Neither calculated nor measured, every value below is a machine-learned model's estimate of what the named method would find. Some random noise has been added.

The binding energy of the complex (positive means attraction) for neutral defects that ML-estimated HSE06 hybrid DFT assigns to the Co_i-Na_i associate in AlN is 1.8 eV.
ML-estimated r2SCAN meta-GGA puts the relaxed separation work (lower of the values for leaving the impurity on the film or on the substrate) for LaScO3(010) (orthorhombic perovskite structure) coated with Bi(0001), with an amount of hydrogen equivalent to 1.14 ML at the boundary (remark: not checked against measurements) at about 0.1 J m-2.
The ML-estimated r2SCAN+rVV10 prediction for the relaxed separation work of Pb(111) in contact with Ti-terminated Ti2AlC(0001) (211 MAX structure) across an interface containing 9.7 sulfur atoms per square nanometre (remark: this method has passed no lab check, and failed one on pairs that react) is 1.01 J m-2.
The ML-estimated HSE06 hybrid DFT E_b for neutral pair from neutral constituents (energy cost of separating the pair) for the Ru-B pair (Ru_i–B_Ga) in gallium phosphide (GaP) is 1.3 eV.
For a cobalt-for-gallium substitution next to a copper interstitial defect (Co_Ga–Cu_i) in zinc-blende gallium(III) arsenide (F-43m), the pair binding energy (positive if bound) for neutral defects at the ML-estimated HSE06 hybrid DFT level of theory is about 0.8 eV.
With the ML-estimated HSE06 hybrid DFT functional, the complex binding energy (neutral pair from neutral constituents, energy released on pairing) for the In<sub>Ge</sub>-Hf<sub>Ge</sub> complex in α-Ge works out to about 0.1 eV.
For antimony occupying one S site directly beside a single cobalt atom replacing Mo in 1L-MoS2, the ML-estimated HSE06 hybrid DFT neutral-pair binding energy is about 1.8 eV.
With exchange and correlation described by ML-estimated r2SCAN meta-GGA, the interfacial segregation energy (energy at the preferred interface site, taking the semiconductor interior as zero) for gallium substituting for Ge sitting between the Zr5Ge3 (Mn5Si3 type) film and the Ge(111) surface (remark: an idealized interface) is -0.3 eV.
This section concerns CeO2(111) (fluorite structure) covered first with oxygen impurities at 2.6e14 cm⁻² and then with Co(0001) (remark: not checked against measurements), whose interfacial work of separation (both surfaces relaxed, impurity retained by the one that binds it more strongly) in ML-estimated r2SCAN meta-GGA is about 1.5 J m-2.
Result for the vacancy-dopant cluster Ge2Bi2V in Si, ML-estimated HSE06 hybrid DFT level, total complex binding energy (summed formation energies of the neutral constituents minus that of the neutral cluster): 4.9 eV.
The ML-estimated r2SCAN+rVV10 value of the work of separation after relaxation for CoAl(110) in contact with Co-terminated CoSi(111) (FeSi structure) across an interface containing titanium at 12.8 atoms per nm² (remark: this method has passed no lab check, and failed one on pairs that react) is 4.7 J m-2.
In the case of the interface between Pt(001) and LiNbO3(11-20) (lithium niobate structure) containing a sheet density of 7.3e14 zirconium atoms per cm² (remark: not checked against measurements), the relaxed separation work from ML-estimated r2SCAN meta-GGA is about 1.85 J m-2.
We consider a complex of one vacancy and three Mg and one Bi on adjoining lattice sites in Si (elemental silicon), for which the ML-estimated HSE06 hybrid DFT total binding energy (fully separated minus clustered, neutral charge states throughout) is about 6.8 eV.
The entry for the S_i defect placed at the Rh-on-Si(111) interface (remark: an idealized interface) records the ML-estimated r2SCAN meta-GGA dopant segregation energy (positive if the dopant prefers the semiconductor interior to every interface site) as -1.8 eV.
According to ML-estimated HSE06 hybrid DFT, the binding energy (positive if they attract) (between neutral defects) for a pair made of oxygen on a lattice site and a zinc interstitial in Si (silicon) equals 2.98 eV.
